Surrogate-model predictions

Crystal	Symmetry	Case	Theory	Remark	Result
monoclinic HfO2	-	one Si atom in place of a host O atom adjacent to one Cd atom in place of a host Hf atom	estimated HSE06	shallow levels aren't counted	transition level above valence band (-2/-3) 3.95 eV
4H-SiC	-	Mg at a site normally held by Si and a single Bi atom replacing C side by side	ML-predicted HSE06	-	binding energy (positive if they attract) (Bi_C(+1) + Mg_Si(+1) → Bi_C–Mg_Si(+2)) 2.07 eV
hexagonal GaN	-	complex of a Fe atom occupying a Ga site and Ta in place of one Ga atom	ML-predicted HSE06	shallow levels aren't counted	distance of the +1/0 level below the conduction band 0.46 eV
α-Al2O3	R-3c	nearest-neighbor pair of a Ni_i interstitial and a Sn_Al substitution	surrogate HSE06	-	fixed-charge binding energy for Sn_Al(+1) + Ni_i(+2) → Sn_Al–Ni_i(+3) -0.98 eV